ML estimates for known or invented materials:

MnP-type NiGe(210)/Tl(0001) interface by ML-r²SCAN+rVV10 (remark: this method failed a lab check) => W_sep 1.3 J/m^2
non-crystalline Ge–Te–Se (13 at.% Ge, 5 at.% Te and 82 at.% Se) by ML-DFT-HSE06 (remark: a learned potential made the glass) => estimated band gap excluding tail states 2.2 eV
4H-SiC covered by amorphous Zr0.8Ca0.2O1.8 by ML-r²SCAN with hybrid band edges (remark: a learned potential made the glass; this method failed a lab check) => conduction-band offset ΔEc (Zr0.8Ca0.2O1.8 relative to 4H-SiC) 0.3 eV
InxAl1−xAs (x = 0.75)/InxGa1−xAs (x = 0.5) (substrate: InP(001)) by ML-HSE06 + spin-orbit coupling (remark: this method failed a lab check) => VBO (In0.75Al0.25As − In0.5Ga0.5As) -0.1 eV
BaSb2O4 (#12) by ML-r²SCAN+rVV10 => me* 1.0 m_0
SrCaMn6Se4S4 (P21/m), at 300 K by ML-DFT-r2SCAN => isotopically pure lattice thermal conductivity 1.1 W/(m K)
ordered Ga0.25Al0.75Sb (#31), H_i by an ML model of the study of a defect (r²SCAN+rVV10, against HSE06's band edges) (remark: further charges may be stable) => E_form (mid-gap Fermi level, growth conditions favoring the defect) 1.6 eV
N2CuIn8 (#123), (101) surface plane by ML-DFT-r2SCAN => work function φ 4.0 eV
TlSnCl3 (P212121) by ML-DFT-HSE06 => estimated band-gap energy 3.8 eV
ZnNiCoF6 (#216) by ML-r²SCAN+U => hole effective mass mh* 21 m_0
orthorhombic perovskite-type LaGaO3(120)/Cu(111) interface by ML-r²SCAN+rVV10 (remark: this method failed a lab check) => W_sep 1.1 J/m^2
cubic TiN(100) contact to orthorhombic Sc2S3(001) by ML-r²SCAN+rVV10 with HSE06 band edges (remark: this method failed a lab check) => electron barrier height 0.2 eV
LiAg3Cl4 (#8) by ML-r²SCAN+rVV10 => me* 0.4 m_0
RbGd3YB3S11 (#4) by ML-r²SCAN+rVV10 => formation energy -1.6 eV per atom
CaLaGa3O7 (#4) by ML-DFT-r2SCAN => r2SCAN high-frequency relative permittivity 3.4
TiSi2N6H12F6 (C2/m) by ML-r²SCAN+rVV10 => formation energy -1.5 eV per atom